ML estimates for materials that may not exist.

Within ML-HSE06 hybrid DFT, ClEuO3Si (Pnma, #62) is found to have an optical polarizability of 9.5 Å³ per formula unit.
YCrSbO6 (Pmm2) was studied in ML-HSE06 hybrid DFT, where its optical polarizability equals 13.8 Å³ per formula unit.
Within ML-HSE06 hybrid DFT, NaPrNdTa4AgO14 (P4/mmm) is found to have an optical polarizability of 35.5 Å³ per formula unit.
Within ML-r2SCAN meta-GGA, F6Hg2Pb (P321, #150) is found to have an optical polarizability of 14.4 Å³ per formula unit.
Within ML-HSE06 hybrid DFT, CaNb2O11P2 (C2/c, #15) is found to have an optical polarizability of 23.5 Å³ per formula unit.
Within ML-HSE06 hybrid DFT, BCa2F4H12N5 (Pnma, #62) is found to have an optical polarizability of 15.1 Å³ per formula unit.
Hf3SnO8 (P21/m) was studied in ML-HSE06 hybrid DFT, where its optical polarizability equals 17.3 Å³ per formula unit.
Within ML-HSE06 hybrid DFT, HoK3O9Si3 (Pmn21, #31) is found to have an optical polarizability of 19.2 Å³ per formula unit.
Within ML-HSE06 hybrid DFT, AlAu2GaS4 (I-4, #82) is found to have an optical polarizability of 26.2 Å³ per formula unit.
Within ML-HSE06 hybrid DFT, Br6CdRb4 (R-3c, #167) is found to have an optical polarizability of 35.1 Å³ per formula unit.
O17V6Zr2 (P-1, #2) was studied in ML-r2SCAN+U and HSE06, where its optical polarizability equals 40.5 Å³ per formula unit.
Within ML-HSE06 hybrid DFT, DyGa4Nd3O12 (P-1, #2) is found to have an optical polarizability of 28.5 Å³ per formula unit.
Within ML-HSE06 hybrid DFT, Br3CEu2LiN2 (Fd-3m, #227) is found to have an optical polarizability of 21.4 Å³ per formula unit.
GaIn2N3 (Cc, #9) was studied in ML-r2SCAN meta-GGA, where its optical polarizability equals 13.8 Å³ per formula unit.
BiCs7GaN7O17 (P-3m1, #164) was studied in ML-HSE06 hybrid DFT, where its optical polarizability equals 49.1 Å³ per formula unit.
BaO8V2Zr (P-3m1, #164) was studied in ML-HSE06 hybrid DFT, where its optical polarizability equals 21.5 Å³ per formula unit.
AgTl2MoF6 (Fm-3m) was studied in ML-HSE06 hybrid DFT, where its optical polarizability equals 17.1 Å³ per formula unit.
AgCsF4MoO2 (P4/nmm, #129) was studied in ML-HSE06 hybrid DFT, where its optical polarizability equals 14.2 Å³ per formula unit.
Within ML-r2SCAN meta-GGA, BaBi2Sc2O7 (C2/m) is found to have an optical polarizability of 25.6 Å³ per formula unit.
Within ML-r2SCAN+U and HSE06, Ba3Co(SeO3)4 (I41/a) is found to have an optical polarizability of 34.3 Å³ per formula unit.
Within ML-r2SCAN meta-GGA, In6O13Sr4 (Iba2, #45) is found to have an optical polarizability of 39.7 Å³ per formula unit.
B3HO6Sr (Pna21, #33) was studied in ML-r2SCAN meta-GGA, where its optical polarizability equals 9.6 Å³ per formula unit.
HISr (P4/nmm, #129) was studied in ML-r2SCAN meta-GGA, where its optical polarizability equals 9.7 Å³ per formula unit.
SrCaCu(PO4)2 (P-1) was studied in ML-HSE06 hybrid DFT, where its optical polarizability equals 14.6 Å³ per formula unit.
Ag4BNbO18Sc8 (C2/m, #12) was studied in ML-r2SCAN meta-GGA, where its optical polarizability equals 49.9 Å³ per formula unit.
Within ML-HSE06 hybrid DFT, Cd3O14P2TeZn3 (C2/c, #15) is found to have an optical polarizability of 28.3 Å³ per formula unit.
Ca8CoFe3H24 (P21/c, #14) was studied in ML-r2SCAN meta-GGA, where its optical polarizability equals 46.0 Å³ per formula unit.
Within ML-r2SCAN and r2SCAN+rVV10, AlGeSb (R-3m, #166) is found to have an optical polarizability of 16.3 Å³ per formula unit.
CuGe4Ni3O12 (P21, #4) was studied in ML-HSE06 hybrid DFT, where its optical polarizability equals 25.1 Å³ per formula unit.
Within ML-HSE06 hybrid DFT, Lu2Be2TiO7 (P-421m) is found to have an optical polarizability of 14.6 Å³ per formula unit.
AlAs2Li3Mo2O14 (P-1, #2) was studied in ML-r2SCAN meta-GGA, where its optical polarizability equals 27.3 Å³ per formula unit.
GaGdMgOSe3 (R3m, #160) was studied in ML-r2SCAN meta-GGA, where its optical polarizability equals 24.2 Å³ per formula unit.